# Values estimated by a neural network (not first-principles results)

ML-r²SCAN predicts that tetragonal Hf2VGa2 [No. 127] has a formation energy per atom including spin-orbit coupling of -0.50 eV per atom.
ML-r²SCAN predicts that monoclinic Te2ON2 [No. 12] has a formation energy per atom including spin-orbit coupling of -0.05 eV per atom.
ML-r²SCAN+rVV10 predicts that rhombohedral CaBi2Se4 [No. 166] has a formation energy per atom including spin-orbit coupling of -0.88 eV per atom.
ML-r²SCAN gives triclinic Ba3ZnNi2Te2O12 [No. 2] a formation energy per atom including spin-orbit coupling of -1.95 eV per atom.
ML-r²SCAN gives Ca6Al35Cu6Pd11 [P-3m1] a formation energy per atom including spin-orbit coupling of -0.55 eV per atom.
ML-r²SCAN predicts that orthorhombic Ni3As5 [No. 63] has a formation energy per atom including spin-orbit coupling of -0.21 eV per atom.
ML-r²SCAN predicts that tetragonal Ni4CuAl5 [No. 123] has a formation energy per atom including spin-orbit coupling of -0.59 eV per atom.
ML-r²SCAN predicts that orthorhombic HfPdGa2 [No. 63] has a formation energy per atom including spin-orbit coupling of -0.62 eV per atom.
ML-r²SCAN predicts that Sr3HRu2SF13 [P21] has a formation energy per atom including spin-orbit coupling of -2.90 eV per atom.
ML-r²SCAN predicts that monoclinic Cs2KNa2ReO6 [No. 12] has a formation energy per atom including spin-orbit coupling of -1.83 eV per atom.
ML-r²SCAN gives Pr12MgNi6 [Im-3] a formation energy per atom including spin-orbit coupling of -0.19 eV per atom.
ML-r²SCAN gives monoclinic Tl2Pt(H2O2)(CN)4 [No. 15] a formation energy per atom including spin-orbit coupling of -0.14 eV per atom.
ML-r²SCAN gives hexagonal PdPtGe [No. 189] a formation energy per atom including spin-orbit coupling of -0.44 eV per atom.
ML-r²SCAN gives triclinic Gd3Os2O10 [No. 2] a formation energy per atom including spin-orbit coupling of -2.50 eV per atom.
ML-r²SCAN+rVV10 predicts that monoclinic La6Sc3TeAs2 [No. 12] has a formation energy per atom including spin-orbit coupling of -0.86 eV per atom.
ML-r²SCAN+U gives NaCuF2 [R-3m] a formation energy per atom including spin-orbit coupling of -2.19 eV per atom.